Surrogate-model predictions

* orthorhombic Ir2Si(100)/tetragonal SnO(001) interface: ML-r2SCAN+rVV10 (remark: this method failed a lab check: work of separation) separation work 2.08 J/m²